Estimated by a model fitted to DFT

| Formula | Functional | Remark | Result |
|---|---|---|---|
| Pnma GeSe (100)/Fm-3m NaI (100) interface | estimated r²SCAN+rVV10 | - | interface separation energy 0.3 J/m2 |
| P63/mmc Ho(0001) on I4/mcm SrS2(001) | estimated r²SCAN+rVV10 | this method failed a lab check: work of separation | interface separation energy 3 J/m2 |
| Pm-3m ErMg (100)/Fm-3m Mg2Si (110) interface | estimated r²SCAN+rVV10 | this method failed a lab check: work of separation | interface separation energy 2 J/m2 |
| Pm-3m VIr3(110) on P-6m2 NbN(10-10) | estimated r²SCAN+rVV10 | - | interface separation energy 3.3 J/m2 |
| Cmc2_1 Bi2SiO5 (100)/Fm-3m RbBr (100) interface | estimated r²SCAN+rVV10 | - | interface separation energy 0.5 J/m2 |
| Pm-3m Ti3AlC(110) on P6/mmm TaB2(10-12) | estimated r²SCAN+rVV10 | - | interface separation energy 4.8 J/m2 |
| P4/nmm NdOCl(001) on Pnma SrHfO3(001) | estimated r²SCAN+rVV10 | - | interface separation energy 0.8 J/m2 |
| Pm-3m HfIr3 (100)/Fm-3m YH2 (110) interface | estimated r²SCAN+rVV10 | - | interface separation energy 3 J/m2 |
| interface between Ce (111) and O-terminated PtCoO2 (01−11) | estimated r²SCAN+rVV10 | this method has passed no lab check, and failed one on pairs that react | work of interfacial separation per unit area 4.1 J/m2 |
| Pm-3m TbMg(110) on P42/n Nb3Si(100) | estimated r²SCAN+rVV10 | - | interface separation energy 2.6 J/m2 |
| Fm-3m Ag (110)/P-3m1 Ag2F (10-10) interface | estimated r²SCAN+rVV10 | - | interface separation energy 1.6 J/m2 |
| Fm-3m ThP (100)/I4/mcm Hf2Ge (211) interface | estimated r²SCAN+rVV10 | - | interface separation energy 2 J/m2 |
| Pnma PtGe (001)/P6/mmm LaGa2 (0001) interface | estimated r²SCAN+rVV10 | - | interface separation energy 2.7 J/m2 |
| Im-3m Fe (111)/F-43m InP (111)A interface | estimated r²SCAN+rVV10 | this method failed a lab check: work of separation | interface separation energy 2.9 J/m2 |
| P6_3/m Nb3Se4 (10-10)/P-4m2 AlInAs2 (112) [zincblende (110)] interface | estimated r²SCAN+rVV10 | this method failed a lab check: work of separation | interface separation energy 0.9 J/m2 |
| Ni(111) on MoB2(10−14) (rhombohedral MoB2 structure) | estimated r²SCAN+rVV10 | this method has passed no lab check, and failed one on pairs that react | work of interfacial separation per unit area 3.9 J/m2 |
| F-43m InSb (110)/P4_2/mnm ZnF2 (100) interface | estimated r²SCAN+rVV10 | - | interface separation energy 0.5 J/m2 |
| Fm-3m CoSi2 (111)/Pm-3m YAg (111) interface | estimated r²SCAN+rVV10 | - | interface separation energy 2.8 J/m2 |
| Pm-3m YB6(110) on P4/mmm Sr2Nb5O9(001) | estimated r²SCAN+rVV10 | - | interface separation energy 1.7 J/m2 |
| P4/mmm Ba2Nb5O9 (001)/Pnma LaAsTe (101) interface | estimated r²SCAN+rVV10 | this method failed a lab check: work of separation | interface separation energy 1 J/m2 |
| R-3m Ti8C5 (01-12)/P4/mmm NbIr (110) interface | estimated r²SCAN+rVV10 | - | interface separation energy 4.2 J/m2 |
| Im-3m Fe (110)/R-3m PdCoO2 (01-12) interface | estimated r²SCAN+rVV10 | - | interface separation energy 3.4 J/m2 |
| P42/ncm AuI(001) on Fm-3m CaSe(100) | estimated r²SCAN+rVV10 | - | interface separation energy 0.3 J/m2 |
| I-42m V3S (110)/Fm-3m Ca (110) interface | estimated r²SCAN+rVV10 | - | interface separation energy 1.7 J/m2 |